Estimated by a model fitted to DFT

Within surrogate r2SCAN+rVV10, a film of PtSn(10-10) (P63/mmc) on LiF(100) (Fm-3m) (remark: this method failed a lab check: work of separation) is found to have a work of separation of 0.3 J m-2.
a film of MoSi2(001) (I4/mmm) on Er(0001) (P63/mmc) was studied in surrogate r2SCAN+rVV10, where its work of separation equals 3.9 J m-2.
Ga(010) deposited on GeO2(100) (rutile structure) was studied in surrogate r2SCAN+rVV10 (remark: this method failed a lab check: a work of adhesion's change between two substrates), where its work of separation equals 1.1 J m-2.
Within surrogate r2SCAN+rVV10, a film of ZrTe2(0001) (P-3m1) on Ti(0001) (P63/mmc) is found to have a work of separation of 1.9 J m-2.
a film of ScNbO4(110) (P2/c) on ScAlO3(100) (Pnma) was studied in surrogate r2SCAN+rVV10, where its work of separation equals 1.8 J m-2.
Within surrogate r2SCAN+rVV10, a film of W2B(211) (I4/mcm) on Pd3Sn(100) (Pm-3m) is found to have a work of separation of 4.3 J m-2.
Within surrogate r2SCAN+rVV10, a film of WSi2(001) (I4/mmm) on SrS2(100) (I4/mcm) (remark: this method failed a lab check: work of separation) is found to have a work of separation of 1.3 J m-2.
Within surrogate r2SCAN+rVV10, Cmmm Nb5B6(010) on I4/mcm Hf2Si(101) is found to have a work of separation of 4.3 J m-2.
Au(001) deposited on LaInO3(100) (orthorhombic perovskite type) was studied in surrogate r2SCAN+rVV10 (remark: this method failed a lab check: a work of adhesion's change between two substrates), where its work of separation equals 1.1 J m-2.
a film of NdOBr(001) (P4/nmm) on FeSe2(101) (Pnnm) was studied in surrogate r2SCAN+rVV10, where its work of separation equals 0.5 J m-2.
Within surrogate r2SCAN+rVV10, V(110) deposited on ZrSi(210) (FeB type) (remark: this method has passed no lab check, and failed one on pairs that react) is found to have a work of separation of 3.8 J m-2.
a film of K2MgH4(001) (I4/mmm) on KCl(100) (Fm-3m) was studied in surrogate r2SCAN+rVV10, where its work of separation equals 0.2 J m-2.
Within surrogate r2SCAN+rVV10, a film of TiGe2(111) (Fddd) on Cu2MgSiS4(010) (Pmn21) (remark: this method failed a lab check: work of separation) is found to have a work of separation of 0.5 J m-2.
Within surrogate r2SCAN+rVV10, a film of TeO2(110) (P41212) on YOF(0001) (R-3m) is found to have a work of separation of 0.5 J m-2.
P63/mmc Co(10-10) on P21/m NbSe3(001) was studied in surrogate r2SCAN+rVV10, where its work of separation equals 1.9 J m-2.
Within surrogate r2SCAN+rVV10, C2/m Gd3BiO3(100) on P213 ZrOS(110) is found to have a work of separation of 1.7 J m-2.
Within surrogate r2SCAN+rVV10, Ce(111) deposited on SnO2(110) (rutile type) (remark: this method failed a lab check: a work of adhesion's change between two substrates) is found to have a work of separation of 3.2 J m-2.
a film of BiSe2(100) (C2/m) on PbClF(001) (P4/nmm) was studied in surrogate r2SCAN+rVV10, where its work of separation equals 0.2 J m-2.
Within surrogate r2SCAN+rVV10, a film of YGe(001) (Cmcm) on ZrSi(111) (Cmcm) is found to have a work of separation of 1.9 J m-2.
Within surrogate r2SCAN+rVV10, I4/m Nb4N5(001) on P4/mcc TaTe4(100) is found to have a work of separation of 0.9 J m-2.
a film of Al(111) (Fm-3m) on Bi2Te2Se(0001) (R-3m) was studied in surrogate r2SCAN+rVV10 (remark: this method failed a lab check: work of separation), where its work of separation equals 0.5 J m-2.
Within surrogate r2SCAN+rVV10, a film of Y2C(0001) (R-3m) on Ti5Al2C3(0001) (R-3m) is found to have a work of separation of 2.8 J m-2.
Within surrogate r2SCAN+rVV10, a film of FeSi(100) (P213) on MgO2H2(0001) (P-3m1) is found to have a work of separation of 0.5 J m-2.
Within surrogate r2SCAN+rVV10, a film of W(110) (Pm-3n) on Cd(0001) (P63/mmc) is found to have a work of separation of 2.8 J m-2.
Within surrogate r2SCAN+rVV10, Re(0001) deposited on HfO2(100) (polar orthorhombic hafnia structure) (remark: this method failed a lab check: a work of adhesion's change between two substrates) is found to have a work of separation of 1.7 J m-2.
a film of PdHg(101) (P4/mmm) on BaZnOS(010) (Cmcm) was studied in surrogate r2SCAN+rVV10 (remark: this method failed a lab check: work of separation), where its work of separation equals 0.7 J m-2.
Within surrogate r2SCAN+rVV10, a film of SrGa4(103) (I4/mmm) on Li(110) (Im-3m) is found to have a work of separation of 1.4 J m-2.
P-3m1 TiS2(0001) on F-43m BAs(111)A was studied in surrogate r2SCAN+rVV10, where its work of separation equals 1.7 J m-2.
a film of ThNiSn(100) (F-43m) on C(111) (Fd-3m) was studied in surrogate r2SCAN+rVV10, where its work of separation equals 4 J m-2.
Within surrogate r2SCAN+rVV10, a film of LaMg(100) (Pm-3m) on SiO2(001) (P41212) (remark: this method failed a lab check: work of separation) is found to have a work of separation of 2.9 J m-2.
Within surrogate r2SCAN+rVV10, a film of NiSb2(110) (Pnnm) on BaTiO3(11-20) (R3m) (remark: this method failed a lab check: work of separation) is found to have a work of separation of 0.8 J m-2.
Within surrogate r2SCAN+rVV10, a film of TiAl(101) (P4/mmm) on AlGaAs2(100) (P-4m2) [zincblende (110)] (remark: this method failed a lab check: work of separation) is found to have a work of separation of 1.9 J m-2.